Surrogate-model predictions for materials that may not exist (not first-principles results):

## BiF₃Sc₂ (No. 107)
ML-r²SCAN+rVV10 results
predicted bandgap energy: 0.0 eV